Surrogate-model predictions

{"formula": "hafnium oxide", "sg": "P21/c", "case": "migration of the Ag interstitial, monoclinic, net charge 0", "xc": "ML-predicted DFT (r2SCAN)", "migration barrier [eV]": 2.05}
{"formula": "h-BN", "sg": "P63/mmc", "case": "N on B's site next to a vacancy of B", "xc": "ML-hybrid DFT (HSE06)", "remark": "shallow levels aren't counted", "transition level ε(−/2−) measured from the VBM [eV]": 4.16}
{"formula": "α-alumina", "case": "Fe–C defect pair (Fe_Al–C_i)", "xc": "estimated hybrid DFT (HSE06)", "remark": "shallow levels aren't counted", "transition level ε(−/2−) measured from the VBM [eV]": 5.75}
{"formula": "zincblende Si0.5Ge0.5", "sg": "F-43m", "case": "C–Be defect pair (C_Si–Be_i), an ordered alloy", "xc": "estimated hybrid DFT (HSE06)", "binding energy (> 0 is attractive) for (C_Si-Be_i)⁰ from C_Si⁰ + Be_i⁰ [eV]": 0.67}
{"formula": "4H-silicon carbide", "case": "Mg–F defect pair (Mg_Si–F_i)", "xc": "ML-hybrid DFT (HSE06)", "remark": "shallow levels aren't counted", "transition level ε(0/−) measured down from the CBM [eV]": 2.14}
{"formula": "beta-gallium oxide", "sg": "C2/m", "case": "Be–Cu defect pair (Be_Ga–Cu_Ga)", "xc": "surrogate hybrid DFT (HSE06)", "binding energy (> 0 is attractive) for (Be_Ga-Cu_Ga)⁰ from Be_Ga⁰ + Cu_Ga⁰ [eV]": 0.55}
{"formula": "monoclinic zirconia", "sg": "P21/c", "case": "B–Ge defect pair (B_Zr–Ge_Zr)", "xc": "ML-estimated hybrid DFT (HSE06)", "remark": "shallow levels aren't counted", "transition level ε(2+/+) measured down from the CBM [eV]": 4.7}
{"formula": "aluminum nitride", "case": "Cd–Si defect pair (Cd_Al–Si_N)", "xc": "estimated hybrid DFT (HSE06)", "remark": "shallow levels aren't counted", "transition level ε(3+/2+) measured down from the CBM [eV]": 4.62}
{"formula": "2H-molybdenum disulfide", "sg": "P63/mmc", "case": "B–Si defect pair (B_Mo–Si_Mo)", "xc": "ML-predicted hybrid DFT (HSE06)", "remark": "shallow levels aren't counted", "transition level ε(−/2−) measured down from the CBM [eV]": 0.79}
{"formula": "hexagonal lanthanum oxide", "case": "Al–O defect pair (Al_La–O_La)", "xc": "estimated hybrid DFT (HSE06)", "binding energy (> 0 is attractive) for (Al_La-O_La)³⁻ from Al_La⁰ + O_La³⁻ [eV]": 0.57}
{"formula": "wurtzite GaN", "sg": "P63mc", "case": "C on N's site next to interstitial O", "xc": "ML-estimated hybrid DFT (HSE06)", "remark": "shallow levels aren't counted", "transition level ε(0/−) measured from the VBM [eV]": 1.57}
{"formula": "InGaZnO4", "sg": "P2/m", "case": "Sr on In's site next to Ti on Zn's site, an ordered alloy", "xc": "ML-hybrid DFT (HSE06)", "binding energy (> 0 is attractive) for (Sr_In-Ti_Zn)⁺ from Sr_In⁻ + Ti_Zn²⁺ [eV]": 0.69}
{"formula": "indium phosphide", "case": "Al–P defect pair (Al_In–P_i)", "xc": "ML-hybrid DFT (HSE06)", "binding energy (> 0 is attractive) for (Al_In-P_i)⁺ from Al_In⁰ + P_i⁺ [eV]": 0.4}
{"formula": "cadmium telluride", "case": "Mn–vacancy defect pair (Mn_Cd–V_Te)", "xc": "surrogate hybrid DFT (HSE06)", "remark": "shallow levels aren't counted", "transition level ε(+/−) measured from the VBM [eV]": 1.39}
{"formula": "germanium", "case": "Ru–Ni defect pair (Ru_Ge–Ni_i)", "xc": "ML-hybrid DFT (HSE06)", "binding energy (> 0 is attractive) for neutral pair from neutral constituents [eV]": 0.29}
{"formula": "bixbyite yttrium oxide", "case": "Mg–N defect pair (Mg_Y–N_O)", "xc": "estimated hybrid DFT (HSE06)", "binding energy (> 0 is attractive) for (Mg_Y-N_O)²⁻ from Mg_Y⁻ + N_O⁻ [eV]": -0.33}